Neural-network predictions for materials that may not exist

ML-DFT-r2SCAN run on InGa2Se4 [P-3m1, No. 164] finished: hole mass = 1.5 m_e
ML-r²SCAN+rVV10 run on Ba3Na4SrP4S16 [Pc, No. 7] finished: hole mass = 2.6 m_e
ML-DFT-r2SCAN run on Th15Be6RePd6O48 [P-3, No. 147] finished: hole mass = 11 m_e
ML-HSE06 with spin-orbit coupling where it matters, averaged at 300 K, over all directions run on In11Cu8B2AuSe24 [P1, No. 1] finished: direction-averaged hole mass from HSE06 = 1.4 m_e
ML-r²SCAN+rVV10 run on Fr2ThI5Cl [I4mm, No. 107] finished: hole mass = 1.2 m_e
ML-r²SCAN+U run on CuW2O6 [Cc, No. 9] finished: hole mass = 2.8 m_e
ML-DFT-r2SCAN run on Ba4Cu2Sc2O9 [Fmmm, No. 69] finished: hole mass = 2.3 m_e
ML-DFT-r2SCAN run on Rb2SrBi2C2O9 [P-1, No. 2] finished: hole mass = 5 m_e
ML-r²SCAN+rVV10 run on Fr4RaSr2CaBi4 [Pmn21, No. 31] finished: hole mass = 1.3 m_e
ML-DFT-r2SCAN run on RbVO2(SeO4)·3H2O [P21, No. 4] finished: hole mass = 24 m_e
ML-r²SCAN+rVV10 run on Zn4MnTe5 [C2, No. 5] finished: hole mass = 0.7 m_e
ML-r²SCAN+rVV10 run on Fr3Br2Cl [P-3m1, No. 164] finished: hole mass = 5 m_e
ML-r²SCAN+rVV10 run on Tl2Ag2Sb2H5Br5 [Pc, No. 7] finished: hole mass = 1.1 m_e
ML-r²SCAN+rVV10 run on C38H34Pd6 [P-1] finished: hole mass = 5 m_e
ML-r²SCAN+rVV10 run on RbInAs4 [C2, No. 5] finished: hole mass = 0.8 m_e
ML-r²SCAN+U run on PtTi2O6 [P42/mnm, No. 136] finished: hole mass = 2.4 m_e
ML-r²SCAN+rVV10 run on BaMg3CrO4(PO4)2 [P-3] finished: hole mass = 7 m_e
ML-DFT-r2SCAN run on NaHoSb4O12 [P21/c, No. 14] finished: hole mass = 8 m_e
ML-DFT-r2SCAN run on CaScZnC2N5 [P-1] finished: hole mass = 1.6 m_e
ML-r²SCAN+rVV10 run on Sr2SnSbP [P21/m] finished: hole mass = 0.5 m_e
ML-DFT-r2SCAN run on Pb3(IO3)2Cl4 [C2/c] finished: hole mass = 4 m_e
ML-r²SCAN+rVV10 run on B2H3N5O2 [P2/c, No. 13] finished: hole mass = 4 m_e
ML-DFT-r2SCAN run on Mg6As2PF3 [Cmm2, No. 35] finished: hole mass = 0.8 m_e
ML-r²SCAN+rVV10 run on CuTiTeO5 [P212121] finished: hole mass = 8 m_e